OK so rhombohedral AsSnSe3 (R-3) has an ML-estimated bulk modulus of 21.5 GPa.